Approximate values: calculated results with some random noise added.

Turning to the Ga-on-Si substitution with 1 Ti, 2 Ge and 2 Si neighbours at the a-Ti0.50(Si,Ge)0.50-on-Si0.5Ge0.5 contact (layer 2, site 2, sample 2), the approximate HSE06 (VASP, unrelaxed, k points: 2) E_seg relative to the bulk amounts to -1.05 eV.
Applied to the InAlP (In content 18.75%)/AlAsP (P content 6.25%) heterojunction, (001) orientation, at the in-plane lattice constant of GaAs, approximate HSE06 with spin–orbit coupling gives the ΔEv (In0.1875Al0.8125P relative to AlAs0.9375P0.0625) as -0.34 eV.
Result for diffusion of gallium-site germanium via gallium vacancies in β-gallium(III) oxide (q = -2), approximate r2SCAN level, migration barrier Em in the [0 1 0] direction: 2.9 eV.
The approximate r2SCAN (VASP, relaxed) electron injection barrier shift for substitutional P on Ge site 1 of plane 2, with 4 Ge nearest neighbors, in sample 2 of an amorphous Ti0.50Ge0.50 contact to Ge is -0.23 eV.
The approximate r2SCAN number for the E_seg (from bulk Si) of an interfacial C_Ge or C_Si defect in the Ge/Si(110) heterostructure (incorporated dose: 1.59x10^14 at/cm2) is about -0.1 eV.
Note on HfSeS on ZrS2: ΔEc (HfSeS relative to ZrS2) with approximate r2SCAN+rVV10 with HSE06 band edges is 0.16 eV.
When InSe/BiITe bilayer is treated with approximate r2SCAN+rVV10 with HSE06 band edges, the ΔEc (InSe relative to BiITe) is about 0.45 eV.
The table lists the approximate r2SCAN E_seg (from bulk Si) for the Si/Si0.75Ge0.25(001) heterostructure with Be replacing an interfacial Ge or Si atom (incorporated dose: 0.83x10^14 at/cm2) (remark: the alloy is an ordered stand-in) as about -0.29 eV.
As for LaOBr on BiOBr (remark: this method failed a lab check: barrier for holes), the ΔEv (BiOBr relative to LaOBr) with approximate r2SCAN+rVV10 with HSE06 band edges comes out at about 0.12 eV.
